Cu2Cd2Sr3As4 in P2_12_12_1, (011) surface, from the bulk band edges; ML-r2SCAN meta-GGA; E_vac − E_VBM 3.27 eV
O2AlSAs in P2_1/m, (12-2) surface, from the bulk band edges; ML-r2SCAN+rVV10; E_vac − E_VBM 6.10 eV